compound & symmetry & case & functional & remark & result \\
\hline
amorphous (Si$_{0.42}$Hf$_{0.39}$Ti$_{0.19}$)O$_2$ & - & - & ML-DFT-r2SCAN & a learned potential made the glass & zero-frequency dielectric constant 10.8 \\
ErMoO4Cl & C2/m & Zr on Er's site & ML-DFT-HSE06 & further charges may be stable; 4f levels left out & E(-/0) - E$_{VBM}$ 3.84 eV \\